Wherever a method is named below, the value is a machine-learned estimate of what it would give, not a calculation or measurement. Some random noise has been added.

The estimated HSE06 data give the neutral binding energy (referenced to the two isolated neutral defects, positive if pairing is favoured) for a defect pair in SiGe, ordered as zinc blende (the real alloy is random) with a single Ta atom replacing Si next to a single F atom replacing Ge as about 2.7 eV.
We consider Pt at an interstitial site attached to a vacant site bordered by four P in substitutional positions in Ge (remark: all defects neutral), for which the estimated HSE06 incremental interstitial binding energy is about 3.7 eV.
In the case of a single Co atom replacing Si directly beside a substitutional Ba atom in silicon, the neutral-pair binding energy (positive when the pair is more stable than its separate neutral parts) from estimated HSE06 is about 1.53 eV.
System: the complex formed when one F atom in an interstitial position joins a single Mg3V defect in germanium; functional: estimated HSE06; incremental binding energy (separate cluster and interstitial minus the combined complex, all neutral): 4.1 eV.
For reference, the estimated HSE06 binding energy (energy released when two neutral defects form a neutral pair) for an interstitial Zn atom as a nearest neighbour of the vanadium interstitial in SiGe (F-43m) is 1.31 eV.
Property: neutral binding energy (referenced to the two isolated neutral defects, positive if pairing is favoured); system: the nearest-neighbour configuration of substitutional F and Sb substituting for Ge in Ge; estimated HSE06 value: 1.40 eV.
The table lists the estimated HSE06 neutral-pair binding energy for an extra H atom between lattice sites directly beside an interstitial Ta atom in Ge as 1.5 eV.
